Learned estimates of DFT results for materials that may not exist.

crystal; symmetry; functional; remark; result
Sr4Ag4Ru5Pb2O13; I4/mmm; ML-HSE06; -; estimated band gap 0.0 eV
cubic Y₁₂Ni₆Cd; Im-3, cubic; ML-r2SCAN; -; ΔEf -0.3 eV atom⁻¹
CuSe₂ deposited on Ge(110); -; ML-r2SCAN with HSE06 band edges; this method failed a lab check; electron barrier height 0.4 eV
monoclinic CdGa₄O₇; C2/c, monoclinic; ML-r2SCAN; -; mean linear CTE at 300 K 3 ppm/°C